Surrogate-model predictions

P63/mmc Ti(0001) on Pbcn MgNb2O6(100); surrogate r2SCAN+rVV10 (remark: this method failed a lab check: work of separation); work of separation 3 J/m2